Estimates, from a fitted model

Columns: ML-estimated Hill shear modulus [gigapascals]; ML-estimated atomic volume [Å³]
cubic Co0.289Fe2.708S0.8O3.2 [Fd-3m, #227] 47 11.6
CoCrTi 76 13.0
Bi2MnNi2Ti 36 18.7
LiNb0.19Ta0.81O3 78 10.6
As2Cs3O14V3 22 17.3
monoclinic PS9Sb3 [Cc, #9] 11 25
Ca0.96Eu0.04 8 44
Fe0.9Mg0.1 67 12.6